Estimated by a model fitted to DFT

According to ML-estimated r2SCAN+rVV10, β-Co(110) on a Ta<sub>2</sub>N(11-2-1) substrate has a separation work of 4 J/m².

According to ML-estimated r2SCAN+rVV10, BaAgP(0001) on a BaSi<sub>2</sub>O<sub>5</sub>(100) substrate has a separation work of 1.3 J/m².

At the ML-estimated r2SCAN+rVV10 level, Fm-3m Na2S(111) on I4/mcm TlSe(100) shows a separation work of 0.3 J/m².

At the ML-estimated r2SCAN+rVV10 level, HfGe<sub>2</sub>(010) on a Dy<sub>2</sub>O<sub>2</sub>Te(102) substrate (remark: this method failed a lab check: work of separation) shows a separation work of 1.4 J/m².

According to ML-estimated r2SCAN+rVV10, Pnma Ir3Si4(100) on Pnma ZrPtGe(100) has a separation work of 4.1 J/m².

At the ML-estimated r2SCAN+rVV10 level, a Co(0001)/Ta<sub>2</sub>O<sub>5</sub>(111) stack (remark: this method failed a lab check: a work of adhesion's change between two substrates) shows an ideal work of separation (W<sub>sep</sub>) of 1.2 J/m².

According to ML-estimated r2SCAN+rVV10, TaP(101) on an YPd<sub>3</sub>(111) substrate has a separation work of 3 J/m².

According to ML-estimated r2SCAN+rVV10, ScSe(100) on a Nb(100) substrate has a separation work of 2 J/m².

At the ML-estimated r2SCAN+rVV10 level, Sb(0001) on a SrGa<sub>4</sub>(101) substrate shows a separation work of 0.7 J/m².

According to ML-estimated r2SCAN+rVV10, ZrSiSe(001) on a Co<sub>2</sub>FeAl(100) substrate has a separation work of 1.8 J/m².

At the ML-estimated r2SCAN+rVV10 level, Rh(110) on a TiCoSb(110) substrate (remark: this method failed a lab check: work of separation) shows a separation work of 3.9 J/m².

According to ML-estimated r2SCAN+rVV10, NbGa<sub>3</sub>(101) on a Sn(100) substrate has a separation work of 1.8 J/m².